Machine-learning estimates, not calculations

When the zirconium-carbon pair (Zr_Si–C_N) in β-silicon nitride is calculated with ML-predicted HSE06, the binding energy of the complex for C_N′ + Zr_Si^{×} ⇌ (C_N-Zr_Si)′ (isolated defects minus complex) is -0.25 eV.